Machine-learning estimates, not calculations

{"formula": "Mg(0001) bonded to Mo-terminated A15-type Mo3Si(110)", "xc": "ML-r2SCAN+rVV10", "remark": "this method has passed no lab check, and failed one on pairs that react", "work of separation W_sep [J m-2]": 2.62}